TmIn3(100) grown on thallium antimony telluride (10-14) | ML-r2SCAN+rVV10 (remark: this method failed a lab check) | work of separation: 1.18 J/m²